Machine-learning estimates for possibly hypothetical materials (not simulated directly).

Within ML-r²SCAN+rVV10, OsKCl<sub>6</sub> (No. 9) is found to have an E<sub>f</sub> of -1.11 eV/atom. Within ML-r2SCAN, ZnNiCoTa (No. 119) is found to have an E<sub>f</sub> of -0.19 eV/atom.